Surrogate-model predictions for real and hypothetical materials (not first-principles results).

| formula | symmetry | functional | electron effective mass [m₀] |
|---|---|---|---|
| Ca6Hf3Ga2Se6O9 | #139 | ML-r²SCAN | 0.37 |
| Zn2Al2O5 | #46 | ML-HSE06 with spin-orbit coupling where it matters, over all directions | 0.36 |